Neural-network predictions for materials that may not exist (not first-principles results).

When Li12Sn4Te7O7 in P41212 is calculated with ML-r2SCAN, the estimated band gap is 1.52 eV.
When Sr4MgRuRh6 in Cm is calculated with ML-r2SCAN, the estimated band gap is 0.00 eV.